These notes report only estimates from a machine-learned model of what the named methods would give, not calculations or measurements. Some random noise has been added.

Result for a complex of a silicon-site vacancy and sulfur at an interstitial site in beta-Si3N4, surrogate HSE level, E_bind (neutral defects, energy released on pairing): 7.6 eV.
We consider one H atom in an interstitial position sitting between the Ta₃Sn film and the silicon (110) surface (remark: an idealized interface), for which the surrogate r²SCAN best-site segregation energy (interface minus semiconductor interior) is -1.1 eV.
Turning to H on O's site next to Sb on O's site in rutile GeO2 (P42/mnm), the surrogate HSE E_bind for neutral defects (energy released on pairing) amounts to 0.1 eV.
Method: surrogate r²SCAN+rVV10; property: relaxed work of adhesion; structure: zirconium carbide (001) coated with copper (111), with Cl at a coverage of 0.42 ML at the boundary (remark: this method has passed no lab check, and failed one on pairs that react); value: 1.0 J m⁻².
The surrogate r²SCAN value of the relaxed separation work for the gold (111)/yttrium oxyfluoride (0001) interface after the addition of an amount of O equivalent to 0.43 ML (remark: not checked against measurements) is 0.38 J m⁻².
We report the surrogate HSE binding energy (positive if they attract) (between neutral defects) for interstitial Au next to interstitial F in rutile GeO2 (P42/mnm) as about 2.71 eV.
Surrogate HSE | interstitial Cl next to interstitial N in hexagonal La2O3 (P-3m1) | binding energy (positive if they attract) (between neutral defects) | about 1.1 eV
The value we adopt for the surrogate r²SCAN solute segregation energy (energy with the dopant at its preferred interface site less that with it in the semiconductor) of interstitial Co at an interface site in the Y₃Ge₅ (AlB2 type with ordered vacancies)/silicon (111) stack (remark: an idealized interface) is about -1.84 eV.
For 1L-MoS₂ containing an added S atom on top of the layer and the Cu adatom as nearest neighbours, the neutral binding energy (referenced to the two isolated neutral defects, positive if pairing is favoured) at the surrogate HSE level of theory is 2.1 eV.
The surrogate HSE functional places the E_bind for neutral defects (positive = bound) for the fluorine-platinum pair (F_{Te}–Ptᵢ) in zinc-blende cadmium telluride at about 1.03 eV.
Using surrogate HSE, we find that the pair binding energy (neutral pair from neutral constituents, positive = bound) for the Cr–Ta complex (Cr_i–Ta_Si) in zircon-type ZrSiO4 is about 0.6 eV.
Surrogate HSE predicts the complex binding energy (neutral defects, energy cost of separating the pair) for the strontium-vacancy pair (Sr(B)–V(N)) in h-BN to be about 6.16 eV.
Evaluating the pair binding energy (positive means attraction) for neutral defects for an oxygen–yttrium defect pair (O_Ge–Y_Si) in zinc blende Si0.5Ge0.5 (chemically ordered alloy) with surrogate HSE gives 3.3 eV.
Surrogate r²SCAN best-site segregation energy (interface minus semiconductor interior) for substitutional B on the Si site sitting between the Rh₂Sb film and the silicon (001) surface (remark: an idealized interface): about -0.5 eV.
